Machine-learning estimates, not calculations

Q: What does ML-estimated DFT-HSE06 give for Hf on Mg's site next to a vacancy of O in MgO [Fm-3m]?
A: The association energy for p-type limit, EF = Ev (positive = bound) is -2.02 eV.